Surrogate-model predictions for possibly hypothetical materials

We ran ML-r²SCAN on orthorhombic PdCuGe$_{2}$ [#67] and found that its mean sound velocity v$_{m}$ is 2.36 km/s. We ran ML-r2SCAN+rVV10 and r2SCAN on tetragonal CsMg$_{4}$As$_{3}$ [#123] and found that its total integrated IR intensity is 2224 km/mol. We ran ML-r2SCAN with spin–orbit coupling on orthorhombic KSr$_{2}$BiO$_{5}$ [#71] and found that its valence-band spin-splitting coefficient α is 0.0000 eV Å. We ran ML-r2SCAN+U on triclinic Sr$_{15}$Li$_{8}$ZnIr$_{8}$O$_{48}$ [#1] and found that its crystal density is 6.26 g/cc.